Predictions of a model fitted to DFT for known or invented materials (not simulated directly)

formula, space group, theory, result
K₇Nb(SO₄)₆, R3̄, ML-hybrid DFT (HSE06), optical anisotropy Δn 0.013
Sn4As3Te, Pmmm, ML-r²SCAN+rVV10, "absorption cross section per particle volume (C_abs/V) for a small sphere immersed in water, 400 to 700 nm 7.88 μm²/μm³"